formula; symmetry; system; functional; remark; result
InF3; R-3c, No. 167; Ga dopant on an In site (GaIn), growth conditions giving the lowest defect formation energy; ML-r2SCAN with HSE06 band edges; further charges may be stable; energy of defect formation with the Fermi level at the gap centre -0.11 eV
Pb6GeO8; P63mc, No. 186; Li dopant on a Pb site (LiPb), growth conditions giving the lowest defect formation energy; ML-r2SCAN with HSE06 band edges; further charges may be stable; energy of defect formation with the Fermi level at the gap centre 0.77 eV
Sb2Te3; C2/m, No. 12; Se dopant on a Sb site (SeSb), growth conditions giving the lowest defect formation energy; ML-r2SCAN+rVV10 with HSE06 band edges; further charges may be stable; energy of defect formation with the Fermi level at the gap centre 0.97 eV
Ba2AlNbO6; Fm-3m, No. 225; interstitial H atom (H(i)); an ML model of the study of a defect (r2SCAN, against HSE06's band edges); further charges may be stable; E_form (mid-gap Fermi level, growth conditions favoring the defect) 1.10 eV
In3ScO6; R-3; interstitial O, in the growth that favours it most; ML-r2SCAN with HSE06 band edges; further charges may be stable; energy of defect formation with the Fermi level at the gap centre 2.77 eV
Al2Te3; P61, No. 169; Te vacancy (VTe); an ML model of the study of a defect (r2SCAN+rVV10, against HSE06's band edges); further charges may be stable; E_form (mid-gap Fermi level, growth conditions favoring the defect) 1.78 eV
FeMo2Se4; P-1; Fe vacancy, in the growth that favours it most; ML-r2SCAN with HSE06 band edges; further charges may be stable; energy of defect formation with the Fermi level at the gap centre 1.00 eV
Sr2AgBiS4; Fmm2, No. 42; Sr-on-Ag antisite defect (SrAg), growth conditions giving the lowest defect formation energy; ML-r2SCAN with HSE06 band edges; further charges may be stable; energy of defect formation with the Fermi level at the gap centre 0.24 eV
MnMoO4·H2O; P-1, No. 2; N dopant on an O site (NO), growth conditions giving the lowest defect formation energy; ML-r2SCAN with HSE06 band edges; further charges may be stable; energy of defect formation with the Fermi level at the gap centre 2.80 eV
Sr24Ca7MnO32; R3m, No. 160; Sr interstitial (Sr(i)), growth conditions giving the lowest defect formation energy; ML-r2SCAN with HSE06 band edges; further charges may be stable; energy of defect formation with the Fermi level at the gap centre 2.51 eV
SnTiO3; P4mm; Al on Sn's site, in the growth that favours it most; ML-r2SCAN with HSE06 band edges; further charges may be stable; energy of defect formation with the Fermi level at the gap centre 1.47 eV
BaZnSnS4; Fdd2, No. 43; interstitial H atom (H(i)), growth conditions giving the lowest defect formation energy; ML-r2SCAN+rVV10 with HSE06 band edges; further charges may be stable; energy of defect formation with the Fermi level at the gap centre 1.30 eV
Cd4TeSe3; Pmm2; As on Te's site; an ML model of the study of a defect (r2SCAN+rVV10, against HSE06's band edges, with one trapped carrier's self-interaction removed); further charges may be stable; E_form (mid-gap Fermi level, growth conditions favoring the defect) 0.69 eV
SrLaMgTaO6; Pc, No. 7; N dopant on an O site (NO), growth conditions giving the lowest defect formation energy; ML-r2SCAN with HSE06 band edges; further charges may be stable; energy of defect formation with the Fermi level at the gap centre 1.32 eV
Zn2GeO4; I-42d, No. 122; Sb dopant on a Ge site (SbGe); an ML model of the study of a defect (r2SCAN, against HSE06's band edges); further charges may be stable; E_form (mid-gap Fermi level, growth conditions favoring the defect) 0.22 eV
ZnSb2; P43212, No. 96; vanadium dopant on a Sb site, growth conditions giving the lowest defect formation energy; ML-r2SCAN with HSE06 band edges; further charges may be stable; energy of defect formation with the Fermi level at the gap centre 2.67 eV
InSiSe3; P-31m, No. 162; Se vacancy (VSe), growth conditions giving the lowest defect formation energy; ML-r2SCAN+rVV10 with HSE06 band edges; further charges may be stable; energy of defect formation with the Fermi level at the gap centre 1.49 eV
Ba2B4Se13; P21/c, No. 14; Pd dopant on a Se site (PdSe), growth conditions giving the lowest defect formation energy; ML-r2SCAN with HSE06 band edges; further charges may be stable; energy of defect formation with the Fermi level at the gap centre 1.40 eV
BiInS3; P21/m, No. 11; Mg dopant on an In site (MgIn), growth conditions giving the lowest defect formation energy; ML-r2SCAN+rVV10 with HSE06 band edges; further charges may be stable; energy of defect formation with the Fermi level at the gap centre 0.32 eV
SnO2; P42/mnm; Cl on O's site, in the growth that favours it most; ML-r2SCAN with HSE06 band edges; further charges may be stable; energy of defect formation with the Fermi level at the gap centre 1.35 eV
AlP; F-43m; Co on Al's site, in the growth that favours it most; ML-r2SCAN with HSE06 band edges; further charges may be stable; energy of defect formation with the Fermi level at the gap centre 1.76 eV
Ca3Ge2As4; P21/c, No. 14; S dopant on an As site (SAs), growth conditions giving the lowest defect formation energy; ML-r2SCAN with HSE06 band edges; further charges may be stable; energy of defect formation with the Fermi level at the gap centre 0.93 eV
Ca3FeO4; Cmmm, No. 65; Fe vacancy (VFe), growth conditions giving the lowest defect formation energy; ML-r2SCAN with HSE06 band edges; further charges may be stable; energy of defect formation with the Fermi level at the gap centre -0.06 eV
ZnGeO3; R3c, No. 161; In dopant on a Zn site (InZn), growth conditions giving the lowest defect formation energy; ML-r2SCAN with HSE06 band edges; further charges may be stable; energy of defect formation with the Fermi level at the gap centre -0.88 eV
Cu2In2SeS3; C2, No. 5; interstitial Br atom (Br(i)); an ML model of the study of a defect (r2SCAN, against HSE06's band edges); further charges may be stable; E_form (mid-gap Fermi level, growth conditions favoring the defect) 3.09 eV
Rb3AgO2; Ibam; interstitial Rb, in the growth that favours it most; ML-r2SCAN with HSE06 band edges; further charges may be stable; energy of defect formation with the Fermi level at the gap centre 1.66 eV
BaVO3; R-3, No. 148; vanadium vacancy (Vac(V)), growth conditions giving the lowest defect formation energy; ML-r2SCAN with HSE06 band edges; further charges may be stable; energy of defect formation with the Fermi level at the gap centre 1.43 eV
Li2CdSnS4; Pccm, No. 49; Cd-on-Sn antisite defect (CdSn), growth conditions giving the lowest defect formation energy; ML-r2SCAN+rVV10 with HSE06 band edges; further charges may be stable; energy of defect formation with the Fermi level at the gap centre 1.70 eV
NaSrHgBi; P4/nmm, No. 129; interstitial Mg atom (Mg(i)); an ML model of the study of a defect (r2SCAN, against HSE06's band edges); further charges may be stable; E_form (mid-gap Fermi level, growth conditions favoring the defect) 1.72 eV
Bi2Si2O7; C2/m, No. 12; Al dopant on a Si site (AlSi), growth conditions giving the lowest defect formation energy; ML-r2SCAN with HSE06 band edges; further charges may be stable; energy of defect formation with the Fermi level at the gap centre -0.17 eV
SrAl2As2; P2/m, No. 10; Se dopant on an As site (SeAs), growth conditions giving the lowest defect formation energy; ML-r2SCAN with HSE06 band edges; further charges may be stable; energy of defect formation with the Fermi level at the gap centre 1.19 eV